Formula, Space group, Case, Theory, Remark, Result
La6Ag2Au, Fmmm, -, ML-r²SCAN, -, unscreened Drude plasma energy 3.47 eV
Ba2PtZnAl6, R-3m, -, ML-r²SCAN, -, Fermi velocity v_F (rms) 5.41 ×10⁵ m/s
SrCrGa3, Cmcm, -, ML-r²SCAN, -, DOS at E_F 0.316 per eV per atom
Zr4TiNbAl3Te3, Fdd2, -, ML-r²SCAN, -, resistivity–mean free path product along the worst axis 50.0 ×10⁻¹⁶ Ω m²
NbI2Cl2, Immm, point defect V(I), ML-DD-RSH-CAM, further charges may be stable, E_c − ε(+1/0) 0.92 eV
YHfMgScCu4, P4/mmm, -, ML-r²SCAN, -, ρ × λ (best axis) 12.3 ×10⁻¹⁶ Ω m²
BaSnO3, I4/mcm, "point defect V(Sn), growth conditions giving the lowest defect formation energy", ML-r2SCAN with HSE06 band edges, further charges may be stable, formation energy at the VBM for charge state 0 6.48 eV
Ba2CaMgAg3, P1, -, ML-r²SCAN, -, bulk modulus 25 GPa
BeCdSi2P4, I-4, -, ML-r²SCAN, -, absolute value of the hydrostatic piezoelectric charge coefficient 0.00 pC/N
ordered AgI0.2Br0.8, I4/mmm, -, ML-r2SCAN + spin-orbit coupling, -, conduction-electron spin splitting 0.0 meV
CoV6O16, P2/m, -, ML-r2SCAN+U and HSE06, -, infrared intensity I_IR of the strongest IR-active phonon 8411 km/mol
P21/m V2O5(001) on Pnma Sb2S3(100), -, -, ML-r2SCAN+rVV10, -, interface dipole barrier 1.52 eV